Rough figures, taken from calculations and perturbed at random.

Within the approximate DFT-r2SCAN approximation, the energy of the highest-lying transition state in which the impurity atom moves for vacancy-mediated silicon diffusion on the germanium sublattice in GeO2 (P42/mnm, No. 136, rutile, charge state -4) takes the value about 1.6 eV.
The energy of the highest-lying transition state in which the impurity atom moves for vacancy-mediated titanium diffusion on the beryllium sublattice in BeO (P63mc, No. 186, wurtzite, charge state 0), according to approximate DFT-r2SCAN, is 0.48 eV.
Approximate DFT-HSE06 puts the energy of the highest-lying transition state in which the impurity atom moves for vacancy-mediated scandium diffusion on the gallium sublattice in GaN (P63mc, No. 186, wurtzite, charge state -3) at 2.12 eV.
Approximate DFT-HSE06 | Y migration by the vacancy mechanism in In2O3 (Ia-3, bixbyite, on In's site, paired with a vacancy of In, charge -3) | energy of the highest-lying transition state in which the impurity atom moves | about 2.32 eV
We report the approximate DFT-r2SCAN energy of the highest-lying transition state in which the impurity atom moves for vacancy-mediated tellurium diffusion on the arsenic sublattice in AlAs (F-43m, No. 216, zinc-blende, charge state 0) as about 1.85 eV.
Applied to Y migration by the vacancy mechanism in Ga2O3 (C2/m, β-phase, on Ga's site, paired with a vacancy of Ga, charge -3) (remark: r2SCAN's barrier changed by +0.34 eV from the smaller supercell to the larger, so it may not be converged in the cell's size; In r2SCAN a form with the empty site further from the guest, or the host further rearranged, lies up to 0.2 eV below the lowest compact form), approximate DFT-HSE06 gives the energy of the highest-lying transition state in which the impurity atom moves as 1.32 eV.
If approximate DFT-HSE06 is used for vacancy-mediated zirconium diffusion on the scandium sublattice in Sc2O3 (Ia-3, No. 206, bixbyite, charge state -2), the resulting energy of the highest-lying transition state in which the impurity atom moves is 3.1 eV.
The approximate DFT-HSE06 energy of the highest-lying transition state in which the impurity atom moves for vacancy-mediated nitrogen diffusion on the oxygen sublattice in ZnO (P63mc, No. 186, wurtzite, charge state +1) is 1.5 eV.
Result for vacancy-mediated calcium diffusion on the aluminum sublattice in Al2O3 (R-3c, No. 167, corundum, charge state -4) (remark: 2 of the search's elastic bands or relaxations gave no result, which could hide a lower path; The guest and the vacancy have formal charges of one sign, so they may repel, and be kept together only by the definition), approximate DFT-HSE06 level, energy of the highest-lying transition state in which the impurity atom moves: 2.7 eV.
Based on approximate DFT-HSE06, the energy of the highest-lying transition state in which the impurity atom moves for vacancy-mediated zinc diffusion on the magnesium sublattice in MgO (Fm-3m, No. 225, rock-salt, charge state -2) (remark: 1 of the search's elastic bands or relaxations gave no result, which could hide a lower path) is estimated at 1.55 eV.
Property: energy of the highest-lying transition state in which the impurity atom moves; system: As migration by the vacancy mechanism in SiC (P63mc, 4H, on Si's site, paired with a vacancy of Si, charge -2, unpaired electrons: 1); approximate DFT-HSE06 value: 2.9 eV.
If approximate DFT-r2SCAN is used for Al migration by the vacancy mechanism in HfO2 (P21/c, monoclinic, on Hf's site, paired with a vacancy of Hf, charge -5) (remark: The guest and the vacancy have formal charges of one sign, so they may repel, and be kept together only by the definition), the resulting energy of the highest-lying transition state in which the impurity atom moves is 1.5 eV.
For vacancy-mediated zinc diffusion on the cobalt sublattice in CoSi2 (Fm-3m, No. 225, fluorite-type), we find the approximate DFT-r2SCAN energy of the highest-lying transition state in which the impurity atom moves to be about 2.26 eV.
In approximate DFT-HSE06, the energy of the highest-lying transition state in which the impurity atom moves associated with vacancy-mediated lithium diffusion on the zinc sublattice in ZnS (F-43m, No. 216, zinc-blende, charge state -3) (remark: The guest and the vacancy have formal charges of one sign, so they may repel, and be kept together only by the definition) is 0.76 eV.
Note that the approximate DFT-r2SCAN energy of the highest-lying transition state in which the impurity atom moves for Sn migration by the vacancy mechanism in Rh (Fm-3m, fcc, on Rh's site, paired with a vacancy of Rh) is 1.09 eV.
Modelling vacancy-mediated silicon diffusion on the zinc sublattice in ZnTe (F-43m, No. 216, zinc-blende, charge state 0) with approximate DFT-r2SCAN, one finds that the energy of the highest-lying transition state in which the impurity atom moves is 1.72 eV.
